At the ML-HSE06 + spin-orbit coupling level, the junction between Si0.71875Ge0.25Sn0.03125 and Ge0.03125Si0.96875, coherently strained to (001)-oriented Si0.5Ge0.5 (remark: this method failed a lab check) shows a band offset CBM(Si0.96875Ge0.03125) − CBM(Si0.71875Ge0.25Sn0.03125) of -0.26 eV.
According to ML-HSE06, barium gallate in Cmce has a formation enthalpy of -2.26 eV per atom.
At the ML model of a dielectric-dependent hybrid + spin-orbit coupling level, Sr0.5Pb0.5Zr0.25Sn0.75O3/CaTiO3 on AgTa0.75Nb0.25O3(001) (remark: this method failed a lab check) shows a band offset VBM(Sr0.5Pb0.5Zr0.25Sn0.75O3) − VBM(CaTiO3) of 0.60 eV.
At the ML-r²SCAN level, the La-Sc-Mg compound La5Sc2Mg in I4mm shows a formation enthalpy of 0.04 eV per atom.
According to ML-r2SCAN+rVV10 with HSE06 band edges, the CuAlO2(01−12)–Ag(001) interface has an n-type barrier height of 1.45 eV.
At the ML-r²SCAN level, CuSc/a-HfO2 (remark: a learned potential made the glass) shows a rigid work of separation of 3.71 J/m².
According to ML-HSE06, potassium mercury fluoride (K2Hg3F8) in C2/m has an estimated VBM–CBM gap of 3.85 eV.
At the ML model of a learned potential level, non-crystalline TaSiYON (13.8 at.% Ta, 12.1 at.% Si, 8.6 at.% Y, 53.8 at.% O and 11.8 at.% N) shows a mass per unit volume of 5.53 g/cm^3.